Surrogate-model predictions for known or invented materials

* Cd(0001) on MoB2(10−14) (rhombohedral MoB2 structure): ML-r2SCAN+rVV10 (remark: this method failed a lab check) work of separation (WoS) 1.77 J m⁻²
* CuAu (101)/B-terminated MoB2 (0001) (rhombohedral MoB2 structure) interface: ML-r2SCAN+rVV10 (remark: this method failed a lab check) work of separation (WoS) 2.65 J m⁻²
* Nb (110)/NbB (111) (CrB structure) interface: ML-r2SCAN+rVV10 (remark: this method failed a lab check) work of separation (WoS) 4.72 J m⁻²
* Cu(001) on Sr-ended SrHfO3(101) (orthorhombic perovskite structure): ML-r2SCAN+rVV10 (remark: this method failed a lab check) work of separation (WoS) 1.09 J m⁻²
* Ag (111)/RuO2 (100) (rutile structure) interface: ML-r2SCAN+rVV10 (remark: this method failed a lab check) work of separation (WoS) 1.25 J m⁻²
* Sn (100)/NaTaO3 (120) (orthorhombic perovskite structure) interface: ML-r2SCAN+rVV10 (remark: this method failed a lab check) work of separation (WoS) 0.38 J m⁻²
* Bi (0001)/PdCoO2 (01−12) (delafossite structure) interface: ML-r2SCAN+rVV10 (remark: this method failed a lab check) work of separation (WoS) 0.84 J m⁻²
* Y (0001)/La2SiO5 (−101) (X1 oxyorthosilicate structure) interface: ML-r2SCAN+rVV10 (remark: this method failed a lab check) work of separation (WoS) 1.47 J m⁻²
* RuAl (110)/WO3 (010) (monoclinic tungsten trioxide structure) interface: ML-r2SCAN+rVV10 (remark: this method failed a lab check) work of separation (WoS) 1.00 J m⁻²
* Nb (110)/YF3 (001) (β-YF3 structure) interface: ML-r2SCAN+rVV10 (remark: this method failed a lab check) work of separation (WoS) 1.01 J m⁻²
* V (110)/HfSi (111) (FeB structure) interface: ML-r2SCAN+rVV10 (remark: this method failed a lab check) work of separation (WoS) 4.18 J m⁻²
* Cd (0001)/MoC (10−10) (tungsten carbide structure) interface: ML-r2SCAN+rVV10 (remark: this method failed a lab check) work of separation (WoS) 1.70 J m⁻²
* Sn(100) on In2O3(110) (bixbyite structure): ML-r2SCAN+rVV10 (remark: this method failed a lab check) work of separation (WoS) 1.07 J m⁻²
* Pd (111)/Mo-terminated MoB2 (0001) (rhombohedral MoB2 structure) interface: ML-r2SCAN+rVV10 (remark: this method failed a lab check) work of separation (WoS) 5.12 J m⁻²
* Cu (001)/ThO2 (110) (fluorite structure) interface: ML-r2SCAN+rVV10 (remark: this method failed a lab check) work of separation (WoS) 1.06 J m⁻²
* Bi (0001)/LiTaO3 (10−10) (lithium niobate structure) interface: ML-r2SCAN+rVV10 (remark: this method failed a lab check) work of separation (WoS) 0.30 J m⁻²
* Al3Sc (111)/AlN (10−10) (wurtzite structure) interface: ML-r2SCAN+rVV10 (remark: this method failed a lab check) work of separation (WoS) 2.14 J m⁻²
* Cu (001)/Ta-terminated Ta2AlC (0001) (211 MAX structure) interface: ML-r2SCAN+rVV10 (remark: this method failed a lab check) work of separation (WoS) 4.46 J m⁻²
* CuPd (110)/Al-terminated Ti3AlC2 (0001) (312 MAX structure) interface: ML-r2SCAN+rVV10 (remark: this method failed a lab check) work of separation (WoS) 3.88 J m⁻²
* Na (110)/Al-terminated V2AlC (0001) (211 MAX structure) interface: ML-r2SCAN+rVV10 (remark: this method failed a lab check) work of separation (WoS) 1.09 J m⁻²
* Pb(111) on VSi-ended V3Si(001) (A15 structure): ML-r2SCAN+rVV10 (remark: this method failed a lab check) work of separation (WoS) 2.02 J m⁻²
* Al(111) on Pb-ended PbTiO3(100) (tetragonal perovskite structure): ML-r2SCAN+rVV10 (remark: this method failed a lab check) work of separation (WoS) 0.70 J m⁻²
* TiAl (101)/LaScO3 (010) (orthorhombic perovskite structure) interface: ML-r2SCAN+rVV10 (remark: this method failed a lab check) work of separation (WoS) 1.83 J m⁻²
* Cd (0001)/MgGa2O4 (001) (spinel structure) interface: ML-r2SCAN+rVV10 (remark: this method failed a lab check) work of separation (WoS) 0.52 J m⁻²
* Sr(001) on LiYF4(112) (scheelite structure): ML-r2SCAN+rVV10 (remark: this method failed a lab check) work of separation (WoS) 0.49 J m⁻²
* Al3Sc(111) on Li3PO4(110) (lithiophosphate structure): ML-r2SCAN+rVV10 (remark: this method failed a lab check) work of separation (WoS) 0.48 J m⁻²
* Al3Sc (111)/Ru-terminated RuSi (111) (caesium chloride structure) interface: ML-r2SCAN+rVV10 (remark: this method failed a lab check) work of separation (WoS) 2.93 J m⁻²
* Ni (111)/Ga2O3 (01−12) (corundum structure) interface: ML-r2SCAN+rVV10 (remark: this method failed a lab check) work of separation (WoS) 1.85 J m⁻²
* La (111)/ReO3 (110) (rhenium trioxide structure) interface: ML-r2SCAN+rVV10 (remark: this method failed a lab check) work of separation (WoS) 4.30 J m⁻²
* Ir(001) on PbF2(110) (fluorite structure): ML-r2SCAN+rVV10 (remark: this method failed a lab check) work of separation (WoS) 0.86 J m⁻²
* Ir (111)/Ti-terminated Ti3SiC2 (0001) (312 MAX structure) interface: ML-r2SCAN+rVV10 (remark: this method failed a lab check) work of separation (WoS) 6.27 J m⁻²
* Cr (110)/ZrO2-terminated BaZrO3 (001) (cubic perovskite structure) interface: ML-r2SCAN+rVV10 (remark: this method failed a lab check) work of separation (WoS) 1.60 J m⁻²